compound, method, remark, valence band lineup (film measured from the substrate) [eV]
trigonal SrMg2As2(10-11) covered by orthorhombic AgCuS(010), ML-r2SCAN+rVV10 with HSE06 band edges, -, -0.69
Pnma Bi2S3(100) on P42/mnm TiO2(100), ML-r2SCAN+rVV10 with HSE06 band edges, -, 1.67
ferroelectric orthorhombic HfO2(100) covered by cubic HfPdSn(100), ML-r2SCAN+rVV10 with HSE06 band edges, -, 4.31
trigonal MgI2(01-11) covered by cubic K2Pt(111), ML-r2SCAN+rVV10 with HSE06 band edges, -, 3.10
monoclinic InGa3N4(010) [wurtzite (11-20)] covered by sillenite Bi12GeO20(110), ML-r2SCAN+rVV10 with HSE06 band edges, -, -0.74
hexagonal Sc2O2S(0001) covered by hexagonal ZnO(11-20), ML-r2SCAN+rVV10 with HSE06 band edges, -, -1.07
rhombohedral BaTiF6(10-10) covered by triclinic HfZrO4(001) [baddeleyite (001)], ML-r2SCAN+rVV10 with HSE06 band edges, -, 2.93
chalcopyrite-type CuPN2(100) covered by hexagonal SrAgP(0001), ML-r2SCAN+rVV10 with HSE06 band edges, -, 1.18
tetragonal Ba2ZrO4(001) covered by cubic BP(110), ML-r2SCAN+rVV10 with HSE06 band edges, -, -0.23
BiLuO3(110) (Pna21) covered by rhombohedral RbHoO2(0001), ML-r2SCAN+rVV10 with HSE06 band edges, 4f levels left out, 1.57
monoclinic BaNb2O6(011) covered by orthorhombic CuSbS2(001), ML-r2SCAN+rVV10 with HSE06 band edges, -, 1.85
cubic Cu3VS4(100) covered by cubic NaCl(100), ML-r2SCAN+rVV10 with HSE06 band edges, -, -2.61
rhombohedral RbLaS2(0001) covered by tetragonal Ca2ZnN2(001), ML-r2SCAN+rVV10 with HSE06 band edges, -, 0.52
"trigonal SiO2(01-11) covered by cubic SrTe(100), coincidence cell 2", ML-r2SCAN+rVV10 with HSE06 band edges, -, 3.83
tetragonal AlInP2(001) [zincblende (100)] covered by cubic Xe(110), ML-r2SCAN+rVV10 with HSE06 band edges, -, -3.22
rhombohedral RbHoSe2(10-14) covered by orthorhombic AlInN2(010) [wurtzite (10-10)], ML-r2SCAN+rVV10 with HSE06 band edges, 4f levels left out, -0.61
cubic BP(110) covered by tetragonal CuInSe2(101), ML-r2SCAN+rVV10 with HSE06 band edges, -, 0.01
Pnma MoO3(100) on P-3m1 MgBr2(0001), ML-r2SCAN+rVV10 with HSE06 band edges, -, -1.66
orthorhombic Bi2S3(100) covered by orthorhombic Sb2S3(101), ML-r2SCAN+rVV10 with HSE06 band edges, -, 0.17
Pna21 ZnSiN2(010) on P-1 HfZrO4(101) [baddeleyite (-101)], ML-r2SCAN+rVV10 with HSE06 band edges, -, 1.07
Pm-3m KMgH3(100) on F-43m AlAs(110), ML-r2SCAN+rVV10 with HSE06 band edges, -, -0.95
PtC7(011) (Imma) covered by monoclinic Nb2O5(100), ML-r2SCAN+rVV10 with HSE06 band edges, -, -2.76
hexagonal MoTe2(0001) covered by rhombohedral Bi2Te3(0001), ML-r2SCAN+rVV10 with HSE06 band edges, -, -0.19
"Pnma Sr3SiO(010) on Cmc21 Si2N2O(110), fit 2", ML-r2SCAN+rVV10 with HSE06 band edges, -, 3.92
cubic AlAs(110) covered by antifluorite Na2Te(110), ML-r2SCAN+rVV10 with HSE06 band edges, -, -0.71
Fm-3m SrS(100) on Pn-3m Cu2O(110), ML-r2SCAN+rVV10 with HSE06 band edges, -, -0.88
Pbcn CaNb2O6(100) on Fm-3m KI(100), ML-r2SCAN+rVV10 with HSE06 band edges, -, -1.14
rhombohedral LiCoO2(10-14) covered by cubic In2O3(100), ML-r2SCAN+rVV10 with HSE06 band edges, -, -0.87
triclinic HfZrO4(001) [baddeleyite (001)] covered by orthorhombic BeSiN2(100), ML-r2SCAN+rVV10 with HSE06 band edges, -, 1.05
Pnma Nd2S3(101) on I-42d CuInS2(101), ML-r2SCAN+rVV10 with HSE06 band edges, 4f levels left out, -0.33
marcasite-type OsSb2(110) covered by orthorhombic BaSiN2(010), ML-r2SCAN+rVV10 with HSE06 band edges, -, 0.17
defect chalcopyrite ZnAl2Se4(100) covered by spinel Co3O4(100), ML-r2SCAN+rVV10 with HSE06 band edges, -, -0.81